Task: estimate the ML-r²SCAN+rVV10 with HSE06 band edges result for LaAlO3(10−10) covered by CuZn(110).
Answer: electron barrier 1.87 eV

Q: What does ML-r²SCAN+rVV10 with HSE06 band edges give for Al(111) on BaO(001) (rock salt structure)?
A: The electron barrier is 0.36 eV.

Task: estimate the ML-r²SCAN+rVV10 with HSE06 band edges result for SrMoO4(112) covered by RuAl(110).
Answer: electron barrier 0.99 eV

Q: What does ML-r²SCAN+rVV10 with HSE06 band edges give for LaAlO3(11−20) covered by Hf(0001)?
A: The electron barrier is 0.96 eV.

Task: estimate the ML-r²SCAN+rVV10 with HSE06 band edges result for CuAu(101) on BiOCl(001) (matlockite structure).
Answer: electron barrier 0.08 eV

Q: What does ML-r²SCAN+rVV10 with HSE06 band edges give for Au(111) on ZnGa2O4(001) (spinel structure)?
A: The electron barrier is 1.74 eV.

Task: estimate the ML-r²SCAN+rVV10 with HSE06 band edges result for Na2O(110) covered by Ir(111).
Answer: electron barrier 1.22 eV

Q: What does ML-r²SCAN+rVV10 with HSE06 band edges give for CaSnO3(001) covered by CuAu(101)?
A: The electron barrier is 1.07 eV.

Task: estimate the ML-r²SCAN+rVV10 with HSE06 band edges result for Os(0001) on LaPO4(010) (monazite structure).
Answer: electron barrier 3.80 eV

Q: What does ML-r²SCAN+rVV10 with HSE06 band edges give for LiYF4(112) covered by Co(0001)?
A: The electron barrier is 4.19 eV.

Q: What does ML-r²SCAN+rVV10 with HSE06 band edges give for Re(0001) on Ga2O3(010) (β-gallia structure)?
A: The electron barrier is 0.94 eV.

Task: estimate the ML-r²SCAN+rVV10 with HSE06 band edges result for CaTiO3(001) covered by Ag(001).
Answer: electron barrier 0.31 eV